Machine-learning estimates (not simulated directly)

We ran ML-r2SCAN+D3 on amorphous Ga30As8Te32Se30 (remark: a learned potential made the glass) and found that its estimated band gap excluding tail states is 1.4 eV.